calcium hafnium titanium oxide (Ca3HfTi2O9) (space group P6_3/mmc, No. 194); ML-r2SCAN shifted to the HSE06 gap; ideal solar cell efficiency for a 0.5 μm thick absorber with direct absorption only 0.1 %
Ba2Mg(BO3)2 (space group R-3m, No. 166); ML-r2SCAN shifted to the HSE06 gap; refractive index at 589 nm (E ⊥ c) 1.83
cubic CeO2(110) deposited on tetragonal AlGaAs2(100) [zincblende (110)]; ML-r2SCAN+rVV10; potential step due to the interface dipole -1.96 eV
intermetallic PdCuAu3 (space group C2/c, No. 15); ML-DFT-r2SCAN; real part of the relative permittivity at 633 nm -7.8
beryllium indium sulfide (BeIn9S11) (space group P4_2mc, No. 105); ML-r2SCAN+rVV10 shifted to the HSE06 gap; refractive index at 589 nm (E ⊥ c) 2.72
amorphous (TiO2)0.79(PbO)0.21; ML-r2SCAN+rVV10 (remark: a learned potential made the glass); mean coordination of the cations 5.77
scandium tin telluride (ScSnTe3) (space group P-31m, No. 162), temperature: 300 K; ML-r2SCAN+rVV10; frequency at 50% cumulative lattice thermal conductivity 26.7 cm^-1
Sr2In2FeSiNi6 (space group Cmmm, No. 65); ML-DFT-r2SCAN; ratio of bulk modulus to shear modulus 2.39